Machine-learning estimates, not calculations

TiRu(110) deposited on LaCuO₃(11-20) | ML-r²SCAN+rVV10 | work of separation: 5.2 J/m²
film of NiAl(110) on TaSi₂(11−21) | ML-r²SCAN+rVV10 (remark: this method has passed no lab check, and failed one on pairs that react) | work of separation: 3.1 J/m²
film of Be(0001) on TeO₂(101) | ML-r²SCAN+rVV10 (remark: this method failed a lab check: a work of adhesion's change between two substrates) | work of separation: 1 J/m²
Pd₄Se(001) deposited on Ca₃Ti₂O₇(100) | ML-r²SCAN+rVV10 (remark: this method failed a lab check: work of separation) | work of separation: 1.7 J/m²
NbTe₂(20-1) deposited on SnS₂(0001) | ML-r²SCAN+rVV10 (remark: this method failed a lab check: work of separation) | work of separation: 0.3 J/m²
Ni₃P(100) deposited on Ta₂Ni(211) | ML-r²SCAN+rVV10 | work of separation: 5.2 J/m²
film of Ti(0001) on TiSi-terminated Ti₅Si₃(10−11) | ML-r²SCAN+rVV10 (remark: this method has passed no lab check, and failed one on pairs that react) | work of separation: 4 J/m²
NaInSe₂(10-14) deposited on P₂O₅(100) | ML-r²SCAN+rVV10 | work of separation: 0.3 J/m²
LiCl(100) deposited on K₃AuO(110) | ML-r²SCAN+rVV10 | work of separation: 0.3 J/m²
BaSnO₃(100) deposited on BaZnOS(010) | ML-r²SCAN+rVV10 | work of separation: 0.8 J/m²
Ni₂Si(101) deposited on ScVO₄(101) | ML-r²SCAN+rVV10 (remark: this method failed a lab check: work of separation) | work of separation: 1.1 J/m²
CuAu(110) deposited on cubic GeTe(100) | ML-r²SCAN+rVV10 (remark: this method failed a lab check: work of separation) | work of separation: 1.4 J/m²
R-3m SrSn2As2(0001) on P4mm BaTiO3(110) | ML-r²SCAN+rVV10 (remark: this method failed a lab check: work of separation) | work of separation: 0.4 J/m²
MnSb(10-10) deposited on TiAl(001) | ML-r²SCAN+rVV10 | work of separation: 3 J/m²
Cmmm Ta5B6(111) on P63/mmc C(0001) | ML-r²SCAN+rVV10 | work of separation: 0.6 J/m²
InSb(110) deposited on CsPbF₃(100) | ML-r²SCAN+rVV10 | work of separation: 0.3 J/m²